Q: What does ML-r²SCAN+U give for monoclinic MnWP$_{2}$O$_{8}$ in P2$_{1}$/m (remark: without LO-TO splitting)?
A: The highest phonon wavenumber at q = 0 (without LO–TO splitting) is 1247 cm-1.

Task: estimate the ML-r2SCAN meta-GGA result for hexagonal Pt$_{3}$TiCs$_{2}$O$_{9}$ in P6$_{3}$/m (remark: without LO-TO splitting).
Answer: highest phonon wavenumber at q = 0 (without LO–TO splitting) 718 cm-1

Q: What does ML-HSE06 hybrid DFT give for tetragonal YAsO$_{4}$ in I4$_{1}$/amd (remark: without LO-TO splitting)?
A: The highest phonon wavenumber at q = 0 (without LO–TO splitting) is 908 cm-1.

Task: estimate the ML-r²SCAN+rVV10 result for triclinic C$_{13}$H$_{14}$N$_{6}$O$_{2}$ in P$\bar{1}$ (remark: without LO-TO splitting).
Answer: highest phonon wavenumber at q = 0 (without LO–TO splitting) 3221 cm-1

Q: What does ML-r²SCAN+U give for FeBi2O6 in Pmn21 (remark: without LO-TO splitting)?
A: The highest phonon wavenumber at q = 0 (without LO–TO splitting) is 637 cm-1.

Task: estimate the ML-r2SCAN meta-GGA result for rhombohedral VZrPbAgO$_{6}$ in R3m (remark: without LO-TO splitting).
Answer: highest phonon wavenumber at q = 0 (without LO–TO splitting) 846 cm-1

Q: What does ML-r2SCAN meta-GGA give for K2Hf2Tl3In3O11 in C2/m (remark: without LO-TO splitting)?
A: The highest phonon wavenumber at q = 0 (without LO–TO splitting) is 657 cm-1.

Task: estimate the ML-r2SCAN meta-GGA result for orthorhombic AgAsBr$_{6}$ in Ima2 (remark: without LO-TO splitting).
Answer: highest phonon wavenumber at q = 0 (without LO–TO splitting) 263 cm-1

Task: estimate the ML-r²SCAN+rVV10 result for Co(H2AsO2)2 in C2/c (remark: without LO-TO splitting).
Answer: highest phonon wavenumber at q = 0 (without LO–TO splitting) 2778 cm-1

Q: What does ML-r²SCANh give for monoclinic Zn$_{2}$SiGeN$_{4}$ in Pc (remark: without LO-TO splitting)?
A: The highest phonon wavenumber at q = 0 (without LO–TO splitting) is 885 cm-1.

Task: estimate the ML-r²SCAN+U result for Pd2MgSi2O7 in P-421m (remark: without LO-TO splitting).
Answer: highest phonon wavenumber at q = 0 (without LO–TO splitting) 1057 cm-1

Task: estimate the ML-r²SCAN+rVV10 result for triclinic Fe$_{2}$F$_{3}$CPO$_{3}$Cl$_{2}$ in P$\bar{1}$ (remark: without LO-TO splitting).
Answer: highest phonon wavenumber at q = 0 (without LO–TO splitting) 1751 cm-1